Learned estimates of DFT results for possibly hypothetical materials (not calculations)

We ran ML-r2SCAN on a (11-20) slab of SrC$_{18}$ in P-62m, #189 and found that its surface energy is 2.5 J/m2.
When amorphous In16Se56Te28 is calculated with ML-r2SCAN+rVV10 (remark: a learned potential made the glass), the formation energy is -0.2 eV/atom.